compound & theory & remark & W$_{ad}$ (capped at 2γ_metal) [J m⁻²] \\
\hline
Bi (0001)/Al$_2$SiO$_5$ (101) stack & ML-r²SCAN+rVV10 & this method failed a lab check & 0.289 \\